ML-r2SCAN+rVV10 and r2SCAN gives Cu₄ZrSe₄ (I4̄2m, no. 121) a C44 of 32.4 GPa.

ML-r2SCAN meta-GGA predicts that ZrCoNi (Imma) has a maximum local magnetic moment of 1.40 μB.

ML-r2SCAN+rVV10 shifted to the HSE06 gap predicts that Ba₃Gd₃Ag₃TeSe₆S₂ (P1, no. 1) has a limiting efficiency of a 0.5-micrometre-thick solar cell based on the direct absorption spectrum of 14.3 %.

ML-r2SCAN with HSE06 band edges gives Ce_Hf in Zn₂HfO₄ (C2/c, no. 15) (in the growth environment that most promotes this defect) (remark: further charges may be stable) a formation energy in the -1 charge state with the Fermi level at the valence band maximum of 4.65 eV.

ML-r2SCAN meta-GGA gives Cr₄OSiC₂ (P6̄m2, no. 187) a largest sphere-integrated spin magnetic moment of 2.07 μB.

ML-r2SCAN meta-GGA gives Ti₂Co₂Ag (P4/mbm, no. 127) a plasma frequency along the direction where it is highest of 3.08 eV.

ML-r2SCAN meta-GGA predicts that Hf₃RuAu₂ (P4/mmm, no. 123) has an imaginary part of the interband dielectric function at 3 eV of 9.8.

ML-r2SCAN shifted to the HSE06 gap gives NaSr₂PuO₆ (Pbam, no. 55) an α_direct at λ = 589 nm of 0.0 per μm.

ML-r2SCAN+rVV10 predicts that Al2Po2Te (Imm2) has a C13 of 18 GPa.

ML-r2SCAN meta-GGA predicts that CaMgZn (Pnma, no. 62) has an imaginary part of the interband dielectric function at 5 eV of 2.96.

ML-r2SCAN+rVV10 shifted to the HSE06 gap predicts that C18H18As2O6 (P3121) has an energy at which direct absorption first reaches 1 per micrometre of 4.64 eV.

ML-HSE06 hybrid DFT gives TlAsO3 (P21/m) a magnetic moment per atom of 0.000 μ_B/atom.

ML-r2SCAN meta-GGA gives La₆NiAu (I4/mmm, no. 139) an rms electron group velocity at EF of 3.20 ×10⁵ m/s.

ML-r2SCAN+rVV10 gives NaLiAc2O2Te2 (P4/nmm) a m*_DOS (electrons) of 0.71 mₑ.

ML-r2SCAN meta-GGA gives Cs₂SbF₅ (Cmcm, no. 63) an estimated Eg^dir (with SOC) of 5.35 eV.

ML-r2SCAN+rVV10 predicts that tin ditelluride (I4/mcm, no. 140) has an estimated Eg^SOC of 0.00 eV.

ML-r2SCAN+U shifted to the HSE06 gap predicts that Fr₃Ce(PO₄)₂ (P3̄m1, no. 164) has an Abbe number Vd of 68.

ML-r2SCAN+U gives Li₅UCoPbF₁₂ (P321, no. 150) an energy separation to the next valence band of the same spin of 0.022 eV.

ML-r2SCAN+rVV10 shifted to the HSE06 gap predicts that Rb₈Y₈Hf₂US₂₂ (P1, no. 1) has an estimated blueshift of the absorption onset from the bandgap of 0.489 eV.

ML-r2SCAN+U predicts that Rb₂Pa₆V₃Br₅Cl₁₉ (R3̄, no. 148) (absolute temperature 300 K) has a lattice thermal conductivity at a grain size of 100 nm of 0.50 W/(m K).

ML-r2SCAN+rVV10 predicts that the Pd(001)/Ta-terminated Ta₂N(0001) interface (remark: this method failed a lab check) has an equilibrium contact angle of 0 degrees.

ML-r2SCAN meta-GGA gives Ba2RhAl (P21/m) a percentage of solar radiation absorbed by an opaque slab of 48.2 %.

ML-HSE06 + spin-orbit coupling predicts that the InₓGa₁₋ₓAs (x = 0.875)/In₀.₂₅Al₀.₇₅As₀.₇₅Sb₀.₂₅ interface on InAs₀.₆₈₇₅Sb₀.₃₁₂₅(001) has an estimated Eg(In₀.₂₅Al₀.₇₅As₀.₇₅Sb₀.₂₅) of 0.88 eV.

ML-r2SCAN+rVV10 predicts that YPt₃(110) [Pm3̄m] on TaTe₂(201̄) [C2/m] has a shortest nearest-neighbour distance across the interface of 2.51 Å.

ML-r2SCAN meta-GGA predicts that SnSbSe₂ (P6₃/mmc, no. 194) (remark: probably metallic, and in good metals electrons carry most of the heat) has a κ_min of 0.386 W/(m K).

ML-r2SCAN meta-GGA predicts that HfAlCdCu₃Ag₂S₇ (P31c, no. 159) has a (e31,f²/ε)_max of 1.37 GPa.

ML-r2SCAN meta-GGA gives Y₄C₂SbS (P6̄m2, no. 187) a C44 of 62.4 GPa.

ML-r2SCAN+rVV10 gives Fm-3m SrO(100) on P-4m2 InGaAs2(100) [zincblende (110)], fit 3 an interfacial dipole shift of -2.05 eV.

ML-r2SCAN meta-GGA predicts that La2In2GaRuAu (P-62m) has a C11 of 114 GPa.

ML-r2SCAN+U gives Sc2Ta2O7 (Fd-3m) an estimated hydrostatic deformation potential of the lowest direct gap (dE/d ln V) of 1.19 eV.

ML-r2SCAN+U+rVV10 gives Li₅NiF₈ (Cc, no. 9) a maximum local magnetic moment of 1.26 μB.

ML-r2SCAN meta-GGA gives FeCo₂PtN (P4/mmm, no. 123) a μ_0M_s of 1.439 T.